Surrogate-model predictions

surrogate HSE06 predicts that a complex of Mg in place of one Si atom and Si at a C site in 4H-SiC has a stabilization energy of the pair in Mg_Si(-2) + Si_C(0) → Mg_Si–Si_C(-2) of -0.3 eV.
ML-hybrid DFT (HSE06) gives an oxygen-site vacancy complexed with interstitial vanadium in polar orthorhombic hafnium oxide (Pca2₁) a binding energy E_b (V_{O} (q = 0) + vanadiumᵢ (q = 0) ⇌ (V_{O}-vanadiumᵢ) (q = 0), isolated defects minus complex) of 1.17 eV.